Formula, Space group, Case, Theory, Remark, Result
a-SiO2/a-HfO2 heterostructure with a ternary oxide interlayer of 50 cation% Cs and 50 cation% Tb, -, -, ML-DFT-r2SCAN, a learned potential made the glass; this method failed a lab check; the HfO2 is largely crystalline, threshold voltage shift ΔV_th -1.159 V
tetragonal PdRh2Ta2, P4/mbm, -, ML-DFT-r2SCAN, -, estimated E_gap 0.00 eV
"Si-Te glass (47 at.% Te, balance Si)", -, -, ML-r²SCAN+D3, a learned potential made the glass, estimated band gap excluding tail states 1.31 eV
monoclinic SnCrAl6Ge6O25, P2_1/c, -, "ML-r²SCAN+U, with HSE06's ε∞", -, static dielectric constant ε_0 11.3
hexagonal WSe2, P6_3/mmc, interstitial hydrogen atom (H_i), ML-r²SCAN+rVV10 with HSE06 band edges, further charges may be stable, charge-state transition level (1−/0) referenced to the VBM 1.41 eV
BiAl2Te4, I4/m, (120) surface, ML-r²SCAN+rVV10, -, surface energy per unit area 0.36 J/m^2
monoclinic MoSe4Br, C2/c, -, ML-r²SCAN+rVV10, -, r2SCAN-BTE orientationally averaged lattice thermal conductivity at 300 K in the isotopically pure limit 2.53 W m-1 K-1
SrAl2Ge2O8, P-3, -, ML-DFT-r2SCAN, -, high-frequency dielectric constant ε_∞ 2.62
monoclinic Ir5V3Al4Hf3 (110), Pm, -, ML-DFT-PBEsol, -, surface energy per unit area 2.41 J/m^2
tetragonal NbCoRa2O6, I4/mmm, -, ML-r²SCAN+U, -, average electron effective mass 5.5 mₑ
BaAu2O4(110) covered by MoSe2(0001), -, -, ML-r²SCAN+rVV10, this method failed a lab check, work of separation 0.54 J/m^2
orthorhombic Cs4CI3, Cmmm, -, ML-DFT-HSE06, -, estimated E_gap 3.54 eV
rhombohedral NiPd5, R32, -, ML-PBEsol + spin-orbit coupling, -, intrinsic resistivity at 300 K 11.6 uOhm cm
In0.5Al0.5P/CdSe on GaAs(001), -, -, ML-HSE06 + spin-orbit coupling, this method failed a lab check, conduction band discontinuity ΔE_c (positive if higher in the second layer) -0.83 eV
tetragonal AuCu2MnN (101), P4/mmm, -, ML-DFT-r2SCAN, -, E_vac − E_F 4.53 eV
tetragonal Cu5Fe5Mg6, P-4, -, ML-DFT-r2SCAN, -, ħω_p 3.62 eV